# Properties predicted by machine learning for known or invented materials (not calculations)

[ML-r2SCAN+rVV10] C₁₅H₂₆O₃S (P2₁2₁2₁): shear modulus G = 5.2 GPa
[ML-PBEsol] Mg₂Ta₄GaSbP (I4/mmm): K_0 = 126 GPa
[ML-r²SCAN] Sc₂ZrCo₅B₂ (C2/c): intraband plasma frequency = 2.35 eV
[ML-r2SCAN with HSE06 band edges] LiLuZnWO₆ (P2₁), Pm incorporated on the W sublattice (remark: further charges may be stable; 4f levels left out): acceptor ionization energy (0/1-) = 1.41 eV
[ML-r²SCAN] CaY₆TcSi₈O₂₈ (P1): clamped-ion permittivity ε_∞ computed with the r2SCAN functional = 3.27
[ML-r2SCAN+rVV10] Ti(101̄1)/1L-PbI₂: unrelaxed work of separation W_sep = 2.92 J m-2
[ML-HSE06 with spin–orbit coupling] InAs/AlAs₁₋ₓPₓ (x = 0.5), pseudomorphic on GaAs(110) (remark: this method failed a lab check): valence-band offset (first layer minus the second layer) = 1.13 eV
[ML-r2SCAN with HSE06 band edges] majindeite (Mg₂Mo₃O₈), Li incorporated on the Mg sublattice, in the growth that favours it most (remark: further charges may be stable): midgap formation energy = 0.55 eV
[ML-r2SCAN+rVV10 with HSE06 band edges] Ba₂PbO₄(001) (I4/mmm) covered by FeNi₃(110) (Pm3̄m) (remark: this method failed a lab check): barrier height Φ_Bn = -0.18 eV
[ML-r2SCAN+rVV10] CsMgTlZnTe4 (C2/m): E_form = -0.71 eV atom⁻¹
[ML-r2SCAN+rVV10] TiNbS₄ (P6̄m2): E_form = -1.31 eV atom⁻¹
[ML-r²SCAN] Na₃In₂RhO₆ (C2/m): m_h* = 6.3 mₑ
[ML-r²SCAN] Y2ScAl6 (P6/mmm), Al and Y on each other's sites, charge: 0: E_f (close antisite pair) = 2.95 eV
[ML-r2SCAN+U] PbCu(SO₄)(OH)₂ (P1̄): m_h* = 8.0 mₑ
[ML-r2SCAN+rVV10 with HSE06 band edges] Ba₃As₂O₈(0001) (R3̄m)/CaS(100) (Fm3̄m) heterostructure: valence-band offset (film minus the substrate) = -2.41 eV
[ML-r2SCAN and HSE06] BaCaF₅ (C2/c): static dielectric constant κ = 10.9
[ML-r²SCAN] amorphous Sb74Y14Al12 oxide (remark: a learned potential made the glass): energy of formation per atom = -2.15 eV atom⁻¹
[ML-r²SCAN] Si9Ge3Sb16Se36O12 (P-1): predicted E_g = 1.57 eV
[ML-GW (G0W0 from r2SCAN)] Na2ZnB2O5 (C2/c): predicted E_g = 6.89 eV
[ML-r²SCAN] LiZn₆Ag₅Pd₆ (P4/mmm): predicted E_g = 0.00 eV
[ML-r2SCAN+rVV10] Ba₃MgNb₂O₉(0001) (P3̄m1) on top of In(110) (Im3̄m) (remark: this method failed a lab check): separation work = 0.83 J m-2
[ML-r²SCAN] Al₂O₃ covered by largely disordered Cd (remark: a learned potential made the glass): unrelaxed work of separation = 0.56 J m-2
[ML-r2SCAN+rVV10] Ca3Al2Zn3As6 (P21) (remark: without LO-TO splitting): highest Γ-point phonon frequency = 350 1/cm
[ML-r2SCAN+rVV10] Sb₂Po₂Te (Cmm2): predicted E_g = 0.00 eV